Q: What does ML-HSE06 give for Ag₂CsI₃ in No. 63?
A: The estimated electronic band gap is 3.4 eV.

Q: What does an ML model of an optimally tuned hybrid with spin-orbit coupling give for Al₃Ba₂Se₈Tl in No. 63?
A: The estimated electronic band gap is 2.3 eV.

Q: What does ML-HSE06 give for Ti3Mn2Tl10Br23Cl2 in P-6?
A: The estimated electronic band gap is 2.2 eV.

Q: What does ML-HSE06 give for Cs3Rb(SeO4)W in Pmc21?
A: The estimated electronic band gap is 3.5 eV.

Task: estimate the ML-G0W0 with spin-orbit coupling result for C₃H₇N₃O₃S in No. 14.
Answer: estimated electronic band gap 7.5 eV

Task: estimate the ML-HSE06 result for BeCdGaLiO₄ in No. 7.
Answer: estimated electronic band gap 3.9 eV

Task: estimate the ML-HSE06 result for BiMgNO in No. 57.
Answer: estimated electronic band gap 1.7 eV

Q: What does ML-HSE06 give for AuRb₂RuSb₂Te₆ in No. 2?
A: The estimated electronic band gap is 0.8 eV.

Task: estimate the ML-HSE06 result for C₁₅H₉F₃O₂ in No. 15.
Answer: estimated electronic band gap 3.7 eV

Q: What does ML-G0W0 with spin-orbit coupling give for H₃₄C₃₃SN₄O₇ in No. 1?
A: The estimated electronic band gap is 4.4 eV.

Q: What does ML-HSE06 give for TlBeCl3 in C2/m?
A: The estimated electronic band gap is 5.3 eV.

Task: estimate the ML-HSE06 result for Ag₈F₂₄Rb₇ in No. 221.
Answer: estimated electronic band gap 0.0 eV